Surrogate-model predictions

Crystal, Theory, Remark, Work of separation [J/m2]
Pm-3n Nb3Sn(100) on I4/mmm Sr4As2O(001), estimated r2SCAN+rVV10, this method failed a lab check: work of separation, 1.41
cubic ScSb(100)/hexagonal Hf3Al3C5(0001) interface, estimated r2SCAN+rVV10, -, 1.84
P63/mmc Zr2InN(10-10) on Pm-3m LiTl(110), estimated r2SCAN+rVV10, -, 1.34
CoAl(110)/MoC(10−10) (tungsten carbide structure) interface, estimated r2SCAN+rVV10, "this method has passed no lab check, and failed one on pairs that react", 4.42
tetragonal Zr3Te(101)/hexagonal Dy(0001) interface, estimated r2SCAN+rVV10, -, 2.28
α-Al(110)/tetragonal Cu2ZnSnSe4(001) interface, estimated r2SCAN+rVV10, this method failed a lab check: work of separation, 1.43
hexagonal C(0001)/trigonal Ti3O(10-10) interface, estimated r2SCAN+rVV10, -, 1.28
cubic ScAl3(110)/tetragonal Rb2HgO2(101) interface, estimated r2SCAN+rVV10, this method failed a lab check: work of separation, 0.71